Gd4Y2Si2O13 in C2/c by ML-r2SCAN → hole effective mass 7.7 mₑ
Y4HfCN4O4 in C2/m by ML-r2SCAN → hole effective mass 1.95 mₑ
β-Ga1.75In0.25O3/β-Al1.25In0.5Ga0.25O3 heterojunction, pseudomorphic on β-Al0.75In0.5Ga0.75O3(010) by an ML model of a dielectric-dependent hybrid + spin-orbit coupling (remark: this method failed a lab check) → hole barrier from β-In0.25Ga1.75O3 into β-Al1.25In0.5Ga0.25O3 0.13 eV
NaSr5GeSe5 in Pm by ML-r2SCAN and r2SCAN+rVV10 → static k value 11.9
Hf2InCo3Sn2O12 in P3m1, oxygen diffusion via vacancies, ion charge: -2, path: the easiest by ML-r2SCAN+U on a learned potential's paths → migration barrier Em 0.80 eV
aluminium tantalate in P2/c, (11-1) facet by ML-r2SCAN → ionization energy 7.54 eV
Hg4InAlO7 in P6_3/mmc, diffusion of interstitial mercury, ion charge: 2, path: the easiest by ML-HSE06 on a learned potential's paths → migration barrier Em 0.43 eV
Nb3Mo4 in I4/mmm, (104) facet by ML-r2SCAN → electron work function 3.92 eV
RhTe2 on ZnO(0001) by ML-r2SCAN with HSE06 band edges (remark: this method failed a lab check) → n-SBH -0.48 eV
Cs2Rb4Mg3Br12 in Pnma by ML-r2SCAN → formation energy from the elements -1.90 eV atom⁻¹
lanthanum calcium boron oxide glass (Ca/(La+Ca+B) = 0.18, B/(La+Ca+B) = 0.1) by ML-r2SCAN+rVV10 (remark: a learned potential made the glass) → energy of formation from the elements -3.50 eV atom⁻¹
yttrium aluminum silicon oxide glass (Al/(Y+Al+Si) = 0.39, Si/(Y+Al+Si) = 0.19) by ML-r2SCAN with HSE06's shift (remark: a learned potential made the glass; this method failed a lab check) → estimated Tauc optical gap 5.97 eV